compound; theory; remark; electron barrier [eV]
amorphous Hf0.9Be0.1O1.9 on GaN; ML-r2SCAN with hybrid band edges; "a learned potential made the glass; this method failed a lab check"; 1.93
GaSb–a-Al2Mg2O5 interface; ML-r2SCAN with hybrid band edges; "a learned potential made the glass; this method failed a lab check"; 2.17
Ga2AsSb–a-In2O3 interface; ML-r2SCAN with hybrid band edges; "a learned potential made the glass; this method failed a lab check"; -0.91
amorphous Si0.6Al0.4N1.2 on 4H-SiC; ML-r2SCAN with hybrid band edges; "a learned potential made the glass; this method failed a lab check"; 1.01
GaN–a-B0.7La0.3O1.09N0.27 interface; ML-r2SCAN with hybrid band edges; "a learned potential made the glass; this method failed a lab check"; 2.85
GaN–a-La0.6Al0.4O1.29N0.14 interface; ML-r2SCAN with hybrid band edges; "a learned potential made the glass; this method failed a lab check"; 1.77
Si–a-La0.7Si0.3O1.65 interface; ML-r2SCAN with hybrid band edges, after melting in r2SCAN; this method failed a lab check; 2.29
amorphous Si0.7Sc0.3O1.85 on 4H-SiC; ML-r2SCAN with hybrid band edges; "a learned potential made the glass; this method failed a lab check"; 2.33